C5H7N3OS2 in P-1
functional: ML-r2SCAN+rVV10
transverse sound velocity: 2.12 km/s

AsPtTi in P63/mmc
functional: ML-DFT-r2SCAN
crystal binding energy relative to isolated atoms: 5.12 eV/atom

Mg3SnTe4 in P4/mmm
functional: ML-r2SCAN+rVV10
highest Γ-point LO phonon wavenumber: 234 1/cm

CuGa2LaPd2 in P-3m1
functional: ML-DFT-r2SCAN
unscreened Drude plasma frequency ħω_p: 5.21 eV